Values estimated by a neural network for possibly hypothetical materials (not calculations)

Calculations on hexagonal lanthanum scandate (space group P6_3/mmc) with ML-r2SCAN, quasi-harmonic to first order yield a mean linear thermal expansion at 300 K by r2SCAN of 8.0 10⁻⁶/K.
With ML-r2SCAN with HSE06 band edges, we obtain for the interface between VSi2 and H-terminated diamond(111) (remark: this method failed a lab check) an electron barrier of 4.79 eV.
Calculations on Sc7IrMo12O48 (space group I4/mcm) with ML-r2SCAN yield a static permittivity of 10.9.
With ML-r2SCAN+rVV10, we obtain for monolayer WSSe (Se side down) on Ta(111) a unrelaxed work of separation of 1.20 J/m².
Calculations on N on Se's site in CsAgSe4 (space group P212121) with ML-r2SCAN+rVV10 with HSE06 band edges (remark: further charges may be stable) yield a transition level above valence band (0/-1) of 1.18 eV.
With an ML model of a dielectric-dependent hybrid + SOC, we obtain for the Pb0.5Sr0.5HfO3/Pb0.5Sr0.5SnO3 interface, coherently strained to (001)-oriented Sr0.5Ca0.5ZrO3 (remark: this method failed a lab check) an electron barrier from the first layer into the second of -1.19 eV.
With ML-HSE06, we obtain for the (001) surface plane of monoclinic TlTaO4 (space group P2/c) (from the bulk band edges) an ionization potential of 7.99 eV.
With ML-r2SCAN, we obtain for the (0001) surface plane of rhombohedral BaLa2Ru (space group R-3m) a surface energy of 0.31 J/m².
Calculations on a MnPt(001)/MgB7(001) Schottky contact with ML-r2SCAN+rVV10 with HSE06 band edges (remark: this method failed a lab check) yield an electron barrier of 0.90 eV.
With ML-r2SCAN+rVV10, we obtain for monoclinic Tb6PtBr10 (space group C2) an energy of formation of -1.91 eV per atom.
Calculations on the point defect O_i in orthorhombic ZnSn2O5 (space group Cmcm) with ML-HSE06 (remark: further charges may be stable) yield a transition level above valence band (+1/0) of 0.78 eV.
With ML-r2SCAN+rVV10, we obtain for CsRb2I3 (space group P-3m1) (remark: without LO-TO splitting) a top optical phonon of 114 cm⁻¹.
Calculations on the point defect O_F in cubic calcium nitride fluoride (space group Fd-3m) with ML-r2SCAN with HSE06 band edges (remark: further charges may be stable) yield a transition level above valence band (0/-1) of 0.75 eV.
With ML-r2SCAN+rVV10, we obtain for GaP3N6 (space group P21) a mean electron mass of 0.91 electron masses.
With ML-r2SCAN, we obtain for the neutral point defect v_N in rhombohedral La3Hf5N8 (space group R-3m) (at the N-rich extreme) a defect formation energy of 3.86 eV.
Calculations on monoclinic TeSeO (space group P2_1/c) with ML-HSE06 yield an estimated band gap of 1.84 eV.
Calculations on the (110) surface of Pr2Cd3Sb4 (space group Cmc21) with ML-RPBE yield an adsorption energy of CO by RPBE of -0.31 eV.
With ML-r2SCAN, we obtain for monoclinic HfZrO (space group P2_1/c) an energy of formation of -1.98 eV per atom.
With ML-r2SCAN, we obtain for amorphous Ga47Ag25Zn18La10 oxide (remark: a learned potential made the glass) a static dielectric constant of 14.4.
With ML-HSE06, we obtain for amorphous Ge–As–Se (40 at.% Ge, 8 at.% As and 52 at.% Se) (remark: a learned potential made the glass) an estimated gap without tail states of 1.91 eV.
With ML-r2SCAN, we obtain for the (001) surface plane of tetragonal LiBe4Br5(BBr4)4 (space group P4/nmm) an ionization potential of 7.14 eV.
With ML-r2SCAN, we obtain for the interface between YPt3 and O-terminated diamond(110) an interface energy of 0.99 J/m².
With ML-r2SCAN with HSE06's shift, we obtain for amorphous Si61Sn29Zr10 oxynitride with 49% N (remark: a learned potential made the glass; this method failed a lab check) an estimated Tauc gap of 3.33 eV.
With ML-r2SCAN, we obtain for a dilute Bi impurity in hexagonal zirconium (space group P6_3/mmc) a heat of solution from its element of -0.94 eV.
Calculations on an Ag(100)/SrN6(011) Schottky contact with ML-r2SCAN+rVV10 with HSE06 band edges (remark: this method failed a lab check) yield an electron barrier of 1.87 eV.
Calculations on the (101) surface plane of tetragonal KSrNb2O6 (space group P4/mmm) with ML-PBEsol yield a work function of 2.69 eV.
With ML-r2SCAN, we obtain for amorphous Co82Ba13B5 (remark: a learned potential made the glass) a density of 7.19 g/cm³.
With ML-r2SCAN, we obtain for Pd14InTe (space group P4/mmm) a bulk modulus of 170 GPa.
Calculations on the (010) surface of Nb5Mn5Si6 (space group Cm) with ML-r2SCAN yield a work function of 4.33 eV.
With ML-r2SCAN, we obtain for the (101) surface plane of monoclinic lithium ditellurite (space group P2_1) a surface energy of 0.33 J/m².
Calculations on the neutral point defect v_Te in tetragonal CdBe4Te5 (space group I-4) (at the Te-rich extreme) with ML-r2SCAN+rVV10 yield a defect formation energy of 3.19 eV.
With ML-r2SCAN+rVV10 with HSE06 band edges, we obtain for a CoSi2(111)/MoSe2(0001) Schottky contact (remark: this method failed a lab check) an electron barrier of 0.92 eV.